{"formula": "SiSe2", "sg": "Ibam", "case": "Se vacancy", "xc": "ML-HSE06 hybrid DFT", "remark": "further charges may be stable", "transition level above valence band (0/-1) [eV]": 2.6}
{"formula": "Al", "case": "dilute Gd solute", "xc": "ML-r2SCAN meta-GGA", "heat of solution from its element [eV]": -0.3}
{"formula": "tetragonal MgF2(101) grown on tetragonal Ba4As2O(001)", "xc": "ML-r2SCAN+rVV10 with HSE06 band edges", "valence offset (film less substrate) [eV]": -6.3}
{"formula": "PdNb4N2Te20", "sg": "C2/c", "xc": "ML-HSE06 hybrid DFT", "predicted band gap [eV]": 0.4}
{"formula": "GaSiPSe", "sg": "P-1", "case": "at 300 K", "xc": "ML-r2SCAN+rVV10", "isotopically pure lattice thermal conductivity [W/(m K)]": 20}
{"formula": "TiN(100)/1L-SnSe junction", "xc": "ML-r2SCAN+rVV10 with HSE06 band edges", "remark": "this method failed a lab check", "electron barrier [eV]": 0.1}
{"formula": "KRh3S5", "sg": "C2/m", "case": "at 300 K", "xc": "ML-r2SCAN meta-GGA", "isotopically pure lattice thermal conductivity [W/(m K)]": 4}
{"formula": "TaNb–amorphous ZrO2 interface", "xc": "ML-r2SCAN meta-GGA", "remark": "a learned potential made the glass", "unrelaxed work of separation [J/m²]": 3.5}
{"formula": "Ti6NbIn", "sg": "Pm-3", "case": "(211) facet", "xc": "an ML model of the study of adsorption in HSE06+D4 (starting from r2SCAN's structures)", "adsorption energy of H by HSE06+D4 [eV]": -1.4}
{"formula": "amorphous SiO2/HfO2 interface modified by an oxide layer of 75 at.% Mg and 25 at.% Be on a cation basis", "xc": "ML-r2SCAN meta-GGA", "remark": "a learned potential made the glass; this method failed a lab check; the HfO2 is largely crystalline", "threshold shift [V]": -0.26}
{"formula": "amorphous Si35As11Ge10Te44", "xc": "ML-r2SCAN with HSE06's shift", "remark": "a learned potential made the glass; this method failed a lab check", "predicted Tauc gap [eV]": 0.9}
{"formula": "Hg2CdTe2Se", "sg": "Cmc21", "case": "interstitial H atom", "xc": "an ML model of the study of a defect (r2SCAN+rVV10, against HSE06's band edges)", "remark": "further charges may be stable", "defect's formation energy in mid-gap, under the growth that favours it [eV]": 1.1}
{"formula": "HfPt2Co", "sg": "C2/m", "xc": "ML-r2SCAN meta-GGA", "plasma frequency [eV]": 3.1}
{"formula": "crystalline Ti3Al–amorphous HfO2 interface", "xc": "ML-r2SCAN meta-GGA", "remark": "a learned potential made the glass", "unrelaxed work of separation [J/m²]": 4.0}
{"formula": "Mg3TiO5", "sg": "P63/mmc", "xc": "ML-r2SCAN meta-GGA", "mean lattice thermal conductivity with one isotope of each element at 300 K by the Boltzmann equation in r2SCAN [W/(m K)]": 13}
{"formula": "CaTiO3(001) (orthorhombic perovskite structure) with a Pt(001) overlayer", "xc": "ML-r2SCAN+rVV10 with HSE06 band edges", "electron barrier [eV]": 0.8}
{"formula": "K2MnNi2S6", "sg": "C2/m", "xc": "ML-r2SCAN meta-GGA", "electron effective mass [m_e]": 1.4}
{"formula": "La9Nb2In9Te18S12", "sg": "I4/mmm", "xc": "ML-r2SCAN and r2SCAN+rVV10", "static dielectric constant": 16}
{"formula": "monolayer BiOI on PdBi2", "xc": "ML-r2SCAN+rVV10 with HSE06 band edges", "remark": "this method failed a lab check", "electron barrier [eV]": -0.5}
{"formula": "BaAuSe2", "sg": "P4mm", "xc": "ML-r2SCAN+rVV10", "bulk modulus [GPa]": 48}
{"formula": "Co2PdO4", "sg": "P-3m1", "case": "(01-13) facet", "xc": "ML-r2SCAN meta-GGA", "surface energy [J/m2]": 0.9}
{"formula": "BaHg2", "sg": "P63/mmc", "case": "(10-10) facet", "xc": "ML-r2SCAN meta-GGA", "surface energy [J/m2]": 0.5}
{"formula": "MgCr2O6", "sg": "Pmn21", "case": "(210) facet", "xc": "ML-r2SCAN+U+rVV10", "ionization potential [eV]": 7.1}
{"formula": "amorphous Nb0.5Zr0.5O1.37N0.59 on top of Ge7Sn", "xc": "ML-r2SCAN with hybrid band edges", "remark": "a learned potential made the glass; this method failed a lab check", "electron barrier [eV]": 1.2}
{"formula": "amorphous Si0.47Ca0.39Mg0.14O0.63N0.56", "xc": "ML-r2SCAN+rVV10", "remark": "a learned potential made the glass", "density [g/cm³]": 2.9}
{"formula": "ordered LaAsSe2.25S0.75", "sg": "P1", "xc": "ML-r2SCAN meta-GGA", "formation energy [eV/atom]": -1.3}
{"formula": "SmS2", "sg": "C2/m", "xc": "ML-r2SCAN meta-GGA", "electron effective mass [m_e]": 0.5}
{"formula": "LaBiO3", "sg": "P21/c", "case": "(10-2) facet, from the bulk band edges", "xc": "ML-HSE06 hybrid DFT", "ionization potential [eV]": 5.2}
{"formula": "amorphous Zr83Hf9Nb8 oxide", "xc": "ML-r2SCAN with HSE06's shift", "remark": "a learned potential made the glass; this method failed a lab check", "predicted Tauc gap [eV]": 4.6}
{"formula": "amorphous Al2O3–Ta2O5 (88 mol% Al2O3, 12 mol% Ta2O5)", "xc": "an ML model of a learned potential", "density [g/cm³]": 3.8}
{"formula": "Be2Si19Sn2As7P", "sg": "I4cm", "xc": "ML-r2SCAN meta-GGA", "mean lattice thermal conductivity with one isotope of each element at 300 K by the Boltzmann equation in r2SCAN [W/(m K)]": 19}
{"formula": "Sr2Zn2As3", "sg": "C2/m", "case": "Ge dopant on an As site, in the growth that favours it most", "xc": "ML-r2SCAN with HSE06 band edges", "remark": "further charges may be stable", "formation energy with Fermi level in mid gap [eV]": 1.1}